Learned estimates of DFT results for real and hypothetical materials:

With ML-r²SCAN with HSE06 band edges, we obtain for WIr3 on top of AlGaAs2(110) (remark: this method failed a lab check) a hole barrier of 1.02 eV.

With ML-r²SCAN with HSE06 band edges, we obtain for YNi3 on top of 3C-SiC(110) (remark: this method failed a lab check) a hole barrier of 1.59 eV.

With ML-r²SCAN with HSE06 band edges, we obtain for W5Si3 on top of InGaAs2(110) (remark: this method failed a lab check) a hole barrier of 0.65 eV.

With ML-r²SCAN with HSE06 band edges, we obtain for LaRh2 on top of Si(110) (remark: this method failed a lab check) a hole barrier of 0.51 eV.

Calculations on BeCo on top of AlGaN2(0001) with ML-r²SCAN with HSE06 band edges (remark: this method failed a lab check) yield a hole barrier of 2.45 eV.

Calculations on YPd3 on α-Ga2O3(0001) with ML-r²SCAN with HSE06 band edges (remark: this method failed a lab check) yield a hole barrier of 4.30 eV.

Calculations on ZrB12 on Ge(110) with ML-r²SCAN with HSE06 band edges (remark: this method failed a lab check) yield a hole barrier of 0.15 eV.

Calculations on YPb2 on top of ZnO(0001) with ML-r²SCAN with HSE06 band edges (remark: this method failed a lab check) yield a hole barrier of 3.09 eV.

Calculations on IrSn on top of Ge(111) with ML-r²SCAN with HSE06 band edges (remark: this method failed a lab check) yield a hole barrier of -0.05 eV.

Calculations on La4Sb3 on GaN(0001) with ML-r²SCAN with HSE06 band edges (remark: this method failed a lab check) yield a hole barrier of 2.90 eV.

Calculations on CuSe2 on top of β-Ga2O3(010) with ML-r²SCAN with HSE06 band edges (remark: this method failed a lab check) yield a hole barrier of 2.77 eV.

With ML-r²SCAN with HSE06 band edges, we obtain for Nb3Pt on top of ZnS(001) (remark: this method failed a lab check) a hole barrier of 2.24 eV.

With ML-r²SCAN with HSE06 band edges, we obtain for Zr3Cu4Si2 on top of SiGe(001) (remark: this method failed a lab check) a hole barrier of 0.55 eV.

With ML-r²SCAN with HSE06 band edges, we obtain for NiGe on top of O-terminated diamond(111) (remark: this method failed a lab check) a hole barrier of 1.54 eV.

Calculations on Nb3Ge on top of AlGaAs2(110) with ML-r²SCAN with HSE06 band edges (remark: this method failed a lab check) yield a hole barrier of 0.95 eV.

Calculations on Mg2Er on top of Ge(001) with ML-r²SCAN with HSE06 band edges (remark: this method failed a lab check; 4f levels left out) yield a hole barrier of 0.39 eV.

With ML-r²SCAN with HSE06 band edges, we obtain for RhPb2 on top of Si(111) (remark: this method failed a lab check) a hole barrier of 0.46 eV.

Calculations on Hf2Ga on top of GaSb(001) with ML-r²SCAN with HSE06 band edges (remark: this method failed a lab check) yield a hole barrier of 0.16 eV.

Calculations on FeB4 on top of SiGe(001) with ML-r²SCAN with HSE06 band edges (remark: this method failed a lab check) yield a hole barrier of 0.33 eV.

With ML-r²SCAN with HSE06 band edges, we obtain for Zr5Si3 on top of AlGaN2(10-10) (remark: this method failed a lab check) a hole barrier of 2.60 eV.

Calculations on HfRh3 on AlN(000-1) with ML-r²SCAN with HSE06 band edges (remark: this method failed a lab check) yield a hole barrier of 3.16 eV.

Calculations on Be2Fe on O-terminated diamond(110) with ML-r²SCAN with HSE06 band edges (remark: this method failed a lab check) yield a hole barrier of 2.32 eV.

With ML-r²SCAN with HSE06 band edges, we obtain for PtZn on top of c-BN(001) (remark: this method failed a lab check) a hole barrier of 2.45 eV.

Calculations on AuGa on AlN(0001) with ML-r²SCAN with HSE06 band edges (remark: this method failed a lab check) yield a hole barrier of 3.12 eV.

With ML-r²SCAN with HSE06 band edges, we obtain for GdSi2 on top of 3C-SiC(110) (remark: this method failed a lab check; 4f levels left out) a hole barrier of 1.52 eV.

Calculations on TiTe on top of SiGe(001) with ML-r²SCAN with HSE06 band edges (remark: this method failed a lab check) yield a hole barrier of 0.42 eV.

Calculations on LaB6 on Si(110) with ML-r²SCAN with HSE06 band edges (remark: this method failed a lab check) yield a hole barrier of 0.64 eV.

With ML-r²SCAN with HSE06 band edges, we obtain for TiAl on top of Si(110), with Sr segregation (remark: this method failed a lab check) a hole barrier of 0.83 eV.

Calculations on Ni3Ge on top of BP(001) with ML-r²SCAN with HSE06 band edges (remark: this method failed a lab check) yield a hole barrier of 0.69 eV.

Calculations on TaMoN on top of AlN(000-1) with ML-r²SCAN with HSE06 band edges (remark: this method failed a lab check) yield a hole barrier of 3.28 eV.

With ML-r²SCAN with HSE06 band edges, we obtain for ZrIr2 on top of ZnTe(110) (remark: this method failed a lab check) a hole barrier of 1.02 eV.

With ML-r²SCAN with HSE06 band edges, we obtain for RhGe on BP(110) (remark: this method failed a lab check) a hole barrier of 0.60 eV.